Estimated by a model fitted to DFT

{"compound": "hexagonal Ru (0001)/cubic ZnSe (100)", "method": "ML-predicted r²SCAN+rVV10", "remark": "this method failed a lab check: work of separation", "interface separation energy [J m-2]": 2.14}